ML-DFT-r2SCAN gives the Nb3Ga–AlP (001) interface an interface energy of 0.5 J/m². ML-DFT-r2SCAN gives the Zr3Au–AlGaN2 (0001) interface an interface energy of -0.4 J/m². ML-DFT-r2SCAN predicts that the Hf2Au–ZnSe (110) interface has an interface energy of 0.3 J/m². ML-DFT-r2SCAN predicts that the V2Ga5–AlGaAs2 (001) interface has an interface energy of 1.1 J/m².